Machine-learning estimates, not calculations

Calculations on tetragonal Nb₅Si₃(110) on a hexagonal Pt₂B(0001) substrate with estimated r2SCAN+rVV10 yield a work of separation of 4.47 J/m².
With estimated r2SCAN+rVV10, we obtain for tetragonal Nb₅Te₄(110) on a trigonal HfSe₂(0001) substrate (remark: this method failed a lab check: work of separation) a work of separation of 0.34 J/m².
Calculations on tetragonal Sn(110) on a hexagonal NbN(101̄0) substrate with estimated r2SCAN+rVV10 yield a work of separation of 1.09 J/m².
Calculations on Im-3m Li(100) on I-42m Zr3GeO8(001) with estimated r2SCAN+rVV10 (remark: this method failed a lab check: work of separation) yield a work of separation of 2.67 J/m².
With estimated r2SCAN+rVV10, we obtain for Fm-3m Co2MnGe(110) on Fm-3m Th(110) a work of separation of 3.21 J/m².
Calculations on orthorhombic HfSi₂(010) on a cubic HoRh(110) substrate with estimated r2SCAN+rVV10 yield a work of separation of 3.56 J/m².
With estimated r2SCAN+rVV10, we obtain for P4132 Mo3Al2C(110) on F-43m BAs(110) (remark: this method failed a lab check: work of separation) a work of separation of 2.41 J/m².
Calculations on orthorhombic HfSi₂(021) on an orthorhombic PdSi(011) substrate with estimated r2SCAN+rVV10 yield a work of separation of 2.09 J/m².
With estimated r2SCAN+rVV10, we obtain for hexagonal TiB₂(0001) on a cubic CdTe(111)B substrate (remark: this method failed a lab check: work of separation) a work of separation of 2.85 J/m².
Calculations on Fm-3m Cu(100) on Pm-3m CsPbBr3(110) with estimated r2SCAN+rVV10 (remark: this method failed a lab check: work of separation) yield a work of separation of 0.65 J/m².
Calculations on the Ca-terminated CaSnO₃(010)–Na(110) interface with estimated r2SCAN+rVV10 (remark: this method failed a lab check: a work of adhesion's change between two substrates) yield a work of separation of 0.68 J/m².
With estimated r2SCAN+rVV10, we obtain for cubic LaMg₃(111) on a cubic V₃Ge(110) substrate a work of separation of 2.87 J/m².
With estimated r2SCAN+rVV10, we obtain for cubic C(111) on a cubic Mg₂Si(110) substrate a work of separation of 3.6 J/m².
With estimated r2SCAN+rVV10, we obtain for cubic ScRh₃(100) on a cubic SrTl(100) substrate a work of separation of 3.47 J/m².
With estimated r2SCAN+rVV10, we obtain for the NbN(110)–CuAu(101) interface (remark: this method has passed no lab check, and failed one on pairs that react) a work of separation of 2.8 J/m².
Calculations on rhombohedral Mo₃Te₄(101̄1) on a cubic Rb₂SnCl₆(100) substrate with estimated r2SCAN+rVV10 (remark: this method failed a lab check: work of separation) yield a work of separation of 0.38 J/m².